Estimates for ideal, clean interfaces

Q: What does ML-estimated r2SCAN+rVV10 give for Immm Ti3B4(001) on Pm-3m VTc(110)?
A: The work of separation is 4.06 J m⁻².

Task: estimate the ML-estimated r2SCAN+rVV10 result for the cubic Ca<sub>3</sub>SnO(110)/cubic SrTiO<sub>3</sub>(110) interface.
Answer: work of separation 1.04 J m⁻²

Task: estimate the ML-estimated r2SCAN+rVV10 result for the Heusler Co<sub>2</sub>FeSi(111)/antifluorite Ir<sub>2</sub>P(111) interface.
Answer: work of separation 5.48 J m⁻²

Task: estimate the ML-estimated r2SCAN+rVV10 result for the fcc Rh(100)/β-Mn-type Mo<sub>3</sub>Al<sub>2</sub>C(100) interface.
Answer: work of separation 4.99 J m⁻²

Task: estimate the ML-estimated r2SCAN+rVV10 result for the hexagonal K<sub>3</sub>P(0001)/orthorhombic FeP<sub>2</sub>(010) interface.
Answer: work of separation 0.78 J m⁻²

Q: What does ML-estimated r2SCAN+rVV10 give for the cubic Ca(110)/cubic HfN(100) interface?
A: The work of separation is 1.09 J m⁻².

Task: estimate the ML-estimated r2SCAN+rVV10 result for R-3m LiPb(11-20) on C2/c SnNb2O6(001) (remark: this method failed a lab check: work of separation).
Answer: work of separation 1.01 J m⁻²

Task: estimate the ML-estimated r2SCAN+rVV10 result for the rock-salt NaH(100)/tetragonal Dy<sub>2</sub>O<sub>2</sub>Te(101) interface.
Answer: work of separation 0.45 J m⁻²

Task: estimate the ML-estimated r2SCAN+rVV10 result for the monoclinic In<sub>2</sub>Ge<sub>2</sub>O<sub>7</sub>(111)/cubic SrTe(100) interface.
Answer: work of separation 0.79 J m⁻²

Task: estimate the ML-estimated r2SCAN+rVV10 result for P-3m1 Co2AlSi2(11-20) on Fm-3m HfN(100).
Answer: work of separation 2.53 J m⁻²

Task: estimate the ML-estimated r2SCAN+rVV10 result for the tetragonal TiAl(001)/orthorhombic Bi<sub>2</sub>GeO<sub>5</sub>(110) interface (remark: this method failed a lab check: work of separation).
Answer: work of separation 3.46 J m⁻²

Task: estimate the ML-estimated r2SCAN+rVV10 result for the CsCl-type YbIn(100)/tetragonal HfH<sub>2</sub>(101) interface.
Answer: work of separation 1.89 J m⁻²